Crystal & Method & Remark & Barrier height Φ$_{Bn}$ [eV] \\
\hline
TaRu on ZnSe(001) & ML-r2SCAN with HSE06 band edges & this method failed a lab check & 1.15 \\
Er3Si5 on AlN(000-1) & ML-r2SCAN with HSE06 band edges & this method failed a lab check; 4f levels left out & 1.88 \\
film of AuCu on Si(110) & ML-r2SCAN with HSE06 band edges & this method failed a lab check & 0.66 \\
film of LaPt$_{5}$ on β-Ga$_{2}$O$_{3}$(001) & ML-r2SCAN with HSE06 band edges & this method failed a lab check & 0.62 \\
ZrNi3 on 3C-SiC(110) & ML-r2SCAN with HSE06 band edges & this method failed a lab check & 0.62 \\
PdSb2 on H-terminated diamond(111) & ML-r2SCAN with HSE06 band edges & this method failed a lab check & 4.85 \\
film of Nb$_{3}$Sn on SiGe(100) & ML-r2SCAN with HSE06 band edges & this method failed a lab check & 0.55 \\
film of CuAl on β-Ga$_{2}$O$_{3}$(001) & ML-r2SCAN with HSE06 band edges & this method failed a lab check & -0.04 \\